A fitted model's guesses

formula	symmetry	functional	remark	estimated band gap [eV]
InCdIO6	No. 163	ML-HSE06	-	2.9
CaSi2GeTe6	No. 2	ML-DD-r²SCANH with spin-orbit coupling	-	1.5
Au2MgS2	No. 21	ML-HSE06	-	2.3
SrSb2O6	P-31m	ML-HSE06	-	4.9
LaKTe4	No. 43	ML-DD-r²SCANH with spin-orbit coupling	-	1.0
Tm2Sr3O6	No. 64	ML-G0W0 with spin-orbit coupling	4f levels left out	5.3
TiMgCu2S4	No. 111	ML-HSE06	-	2.3
AlAgF6	No. 12	ML-HSE06	-	3.0
Bi2NiZr8	No. 37	ML-HSE06	-	0.0
PdCr2Nb2TiO12	No. 160	ML-HSE06	-	2.2
Sc7Bi7Ba16KIO48	No. 2	ML-HSE06	-	2.3
Zn2P2Se6	R-3	ML-DD-r²SCANH with spin-orbit coupling	-	2.4
Rb3TlO2	Pmmn	ML-HSE06	-	1.8
CuSnTeSe	No. 160	ML-HSE06	-	0.0
Tl2Sb2AuO9	P4/mmm	ML-HSE06	-	0.0
Bi2Y4AsSe	No. 92	ML-HSE06	-	0.0